{"compound": "Ag(111)/zircon-structured YPO4(100) stack", "method": "ML-r2SCAN+rVV10 with HSE06 band edges", "electron barrier [eV]": 3.57}
{"compound": "TiN(001)/BaO-terminated cubic perovskite-structured BaZrO3(001) stack", "method": "ML-r2SCAN+rVV10 with HSE06 band edges", "electron barrier [eV]": 0.61}